Machine-learning estimates for real and hypothetical materials.

Crystal; Space group; Theory; Optical dielectric constant (real part, 633 nm)
YRu2Ga2W; No. 123; ML-r²SCAN; 3.6
Sc4Ta15Nb12CuIr3Rh3; P4/mmm; ML-r²SCAN; -6.2
AgInGe; No. 46; ML-r²SCAN; -14.4
Ba2GaSr6Zr; C2/m; ML-r²SCAN; -5.3
Ba8Au2Ge; No. 8; ML-r²SCAN; -3.2
LuHfCN; R3m; ML-r²SCAN; 4.6
Sc2SbGa; No. 225; ML-r²SCAN; 1.9
La2Rh3Si5; No. 72; ML-r²SCAN; 2.6
Gd2PtGe2; No. 12; ML-r²SCAN; 6.2
Ba2IrSc; Amm2; ML-r²SCAN; 0.8
Mg2Mn15Ga2; No. 166; ML-r²SCAN; -0.2
Rb3Y4TaO8; No. 166; ML-r²SCAN; -0.9
Sc3GaZn; No. 63; ML-r²SCAN; 1.4
La2GeTe; No. 166; ML-r2SCAN+rVV10; 6.9
Sb15Pd5Rh28; No. 12; ML-r²SCAN; -1.8
Hf2Mg7Zr14In; Pm; ML-r²SCAN; -2.9
Ni2Sc3Te; C2/m; ML-r²SCAN; 4.6
Sc3Ir4Ge; No. 139; ML-r²SCAN; 1.9
CaLaPt4Al2; No. 187; ML-r²SCAN; -6.1
AgTi2O4; No. 8; ML-r²SCAN; 4.2
LaRh4Bi12; No. 204; ML-r2SCAN+rVV10; -1.5
PdZn3; No. 221; ML-r²SCAN; -9.2
Ir8Sb; No. 40; ML-r²SCAN; -6.6
La2MgRh3Ga4; No. 115; ML-r²SCAN; -4.7
V3N; No. 225; ML-r²SCAN; 3.9
NpMgFe; P-62m; ML-r²SCAN; -4.6
Na5MgTa5In; No. 69; ML-r²SCAN; -3.1
Sr2Cu7Ga3; No. 10; ML-r²SCAN; -10.7
Ti3V2Mo9CS12; No. 25; ML-r²SCAN; 10.7
Rh2Sn; No. 194; ML-r²SCAN; -3.6
YbNiSb; No. 216; ML-r²SCAN; 8.1
Rh8Cu; No. 139; ML-r²SCAN; -32.2